Approximate values: calculated results with some random noise added.

The approximate r2SCAN meta-GGA functional places the solute–vacancy pair binding energy (negative = repulsive) for vacancy-assisted diffusion of substitutional Re on Ti sites in Ti (P63/mmc, hcp) at about 0.26 eV.
Turning to TaSi2 (10-10) on top of AlInP2 (112) [zincblende (110)] (remark: this method failed a lab check: a barrier's change between two metals on one substrate), the approximate r2SCAN+rVV10 with HSE06 band edges n-type Schottky barrier amounts to 1.72 eV.
The table lists the approximate HSE06 hybrid DFT binding energy of the complex (EF at the VBM, positive means attraction) for F on S's site next to Re on Mo's site in 2H-MoS2 (P63/mmc) (remark: the donor level of Re_Mo is probably too deep) as about -0.10 eV.
With approximate HSE06 hybrid DFT, the ε(+1/0) − Ev for substitutional S in diamond cubic Si (Fd-3m) is about 0.74 eV.
According to approximate r2SCAN meta-GGA, the solute–vacancy pair binding energy (negative = repulsive) for vacancy-assisted diffusion of substitutional Mn on Ni sites in Ni (Fm-3m, fcc) equals about 0.0 eV.
Within the approximate HSE06 hybrid DFT approximation, the metastable ε(-1/-2) − Ev for an O interstitial defect in 4H-SiC takes the value about 1.82 eV.
The E_seg (from bulk Ge) that approximate HSE06 hybrid DFT assigns to Na_i at the Ge/Si(111) heterointerface (areal density 1.95 × 10¹⁴ cm⁻²) is about -0.1 eV.
For antimony occupying Ge or Si lattice sites at the interface of Si0.5Ge0.5 on (110)-oriented silicon (areal density 0.6 × 10¹⁴ cm⁻²) (remark: the alloy is an ordered stand-in), we find the approximate r2SCAN meta-GGA interface segregation energy with respect to a bulk-like site in Si0.5Ge0.5 to be about 0.0 eV.
Note on a pair made of a F interstitial defect and a N-for-O substitution in α-quartz SiO2 (remark: N_O–F_i can rearrange into a lower defect; F_i can rearrange into a lower defect): binding energy of the complex (EF at midgap, positive means attraction) with approximate HSE06 hybrid DFT is 0.69 eV.
Estimated interface segregation energy with respect to a bulk-like site in Si0.5Ge0.5 for the Si0.5Ge0.5/Si(110) heterojunction with Cl incorporated interstitially at the interface (areal density 1.19 × 10¹⁴ cm⁻²) (remark: the alloy is an ordered stand-in) (approximate r2SCAN meta-GGA): about 0.11 eV.
As for interstitial Sb diffusion in SnO2 (P42/mnm, rutile, charge state +3), the migration barrier ΔEm in all three dimensions (upper limit) with approximate r2SCAN meta-GGA comes out at 1.84 eV.
Evaluating the highest transition state energy for dopant hopping for vacancy-assisted diffusion of substitutional In on Ta sites in TaC (Fm-3m, rock-salt) with approximate r2SCAN meta-GGA gives 1.7 eV.
With approximate PBE0, the ε(+2/+1) − Ev for a pair made of a H interstitial defect and a N antisite on the B site in hexagonal BN (remark: at or just beyond a band edge in HSE06) is 0.54 eV.
Note that the approximate HSE06 hybrid DFT E(Ge site, 2nd Si0.5Ge0.5 atomic layer) − E(main interface site) for Ga in place of Ge or Si at the interface of Si0.5Ge0.5 on Si(001) (1.69×10¹⁴ per cm²) (remark: the alloy is an ordered stand-in) is about 0.1 eV.
What does approximate HSE06 hybrid DFT give for the metastable ε(+1/0) − Ev of a Si vacancy in HfSiO4 (I41/amd) (remark: v_Si(0) can rearrange into a lower defect; v_Si can rearrange into a lower defect)? about 0.1 eV.
Applied to crystalline Ni3Ir on amorphous Al2O3 with 4.5 O/nm² between them (remark: a learned potential made the glass), approximate r2SCAN meta-GGA gives the rigid work of separation as about 1.9 J/m^2.
The binding energy of the complex (neutral pair from neutral constituents, positive means attraction) obtained with approximate HSE06 hybrid DFT for a pair made of an In-for-Cd substitution and a Cl-for-Te substitution in zinc-blende CdTe (F-43m) is 0.13 eV.
For a PbS (110)/CuAlTe2 (110) heterostructure, the approximate r2SCAN+rVV10 with HSE06 band edges ΔEv (PbS relative to CuAlTe2) is 0.0 eV.
